Predictions of a model fitted to DFT for possibly hypothetical materials.

## V7Ni9P8 in #216, (2 2 1) surface
ML-r2SCAN meta-GGA results
E_surf: 1.90 J m⁻²

## CaHf7O15 in #1
ML-r2SCAN meta-GGA results
hole mass: 4.2 m₀

## Li2Mn3Be9Se13 in #121
ML-r2SCAN meta-GGA results
ε∞ (r2SCAN): 5.56

## Sc4Ag3Sn in #123
ML-DFT (PBEsol) results
predicted band-gap energy: 0.00 eV